Properties predicted by machine learning for possibly hypothetical materials:

SrRu₂O₆ (space group P4₂/mnm) | ML-r2SCAN+U | bulk modulus 161 GPa
As2PCl9 (space group Cmme) | ML-r2SCAN+rVV10 | effective hole mass 3.4 mₑ
H₂₄C₂₂N₆O₇ (space group P2₁/m) | ML-HSE06 | high-frequency dielectric constant 2.89
LiPbB₅O₉ (space group P2₁/c), bromine-on-oxygen substitution (Br_O) | ML-r2SCAN with HSE06 band edges (remark: further charges may be stable) | charge-state transition level (1+/0) referenced to the VBM 4.37 eV
KCaI3 (space group R3c) | ML-r2SCAN | E_f -1.79 eV/atom
dinickel germanide (space group R3) | ML-HSE06 | predicted Eg 0.00 eV
Sr₃Fe₃P₄SCl (space group Cmc2₁) | ML-HSE06 | predicted Eg 0.23 eV
LiTaSe₃ (space group C2) | ML-r2SCAN+rVV10 | effective hole mass 0.71 mₑ